crystal & symmetry & case & theory & ionization potential [eV] \\
\hline
Ag₂MgIn₂S₅ & I4̄2d & (110) face & ML-r2SCAN & 6.11 \\